Surrogate-model predictions

| Crystal | Symmetry | System | Method | Remark | Result |
|---|---|---|---|---|---|
| SiC | P63mc | Si-vacancy-assisted migration of Si-site Nb, 4H, q = -1 | ML-predicted HSE06 | - | migration barrier 4.68 eV |
| CdTe | F-43m | diffusion of interstitial N, zinc-blende, q = -2 | ML-r2SCAN | - | migration barrier 1.14 eV |
| 2H-MoS2 | P63/mmc | F on S's site next to La on Mo's site | ML-HSE06 | - | binding energy Eb (positive means attraction) for F_S^0 + La_Mo^-1 ⇌ (F_S–La_Mo)^-1 1.13 eV |
| zinc-blende GaAs | F-43m | Ni on Ga's site next to interstitial N | estimated HSE06 | shallow levels aren't counted | (-1/-2) level relative to the valence band maximum 1.07 eV |
| HfO2 | Pca21 | O-vacancy-assisted migration of O-site N, polar orthorhombic, q = +1 | surrogate r2SCAN | - | migration barrier 1.27 eV |
| theta-Al2O3 | - | O-site vacancy paired with Be substituting for Al (V_O–Be_Al) | ML-HSE06 | - | binding energy Eb (positive means attraction) for Be_Al^-1 + V_O^+2 ⇌ (Be_Al–V_O)^+1 2.26 eV |
| C | Fd-3m | diffusion of interstitial O, diamond-cubic, q = -2 | estimated r2SCAN | - | migration barrier 2.82 eV |
| GeO2 | P42/mnm | Ge-vacancy-assisted migration of Ge-site In, rutile, q = -5 | ML-HSE06 | - | migration barrier 2.55 eV |